Estimates, from a fitted model

Each compound, then its ML-estimated elastic constant C44 [GPa]
Al0.8Co3.792Rh2.528W0.88 | 160
Lu5Ni3 | 27.3
LuBr3 | 6.6
Sc4Si3 | 54
TaNbSi | 136
MgP2 | 28.2
Zr0.53Mo0.47 [Im-3m] | 37.0
PbMg0.95Nb0.05O3 | 68
Be2Si | 112
Co12Bi5 | 38.2
Nb0.17Mo0.83 | 102
selenium hexafluoride | 2.46
AlIr2N [Fm-3m] | 108
Cs6LaGa3I6Cl12 | 5.7
Nd0.9Yb0.1 | 19.9
CsKCl2 [Fm-3m] | 5.0
MgN | 73
Te0.99Se0.01 | 30.4
Be7.64Fe5.36 | 113
Cs2TbAgBr6 | 7.3
Cd2Sn | 16.2
MoNbGa | 98
SrCu2Ru2ClF13 | 20.4
Tm2Co6Ag2Sn5 | 57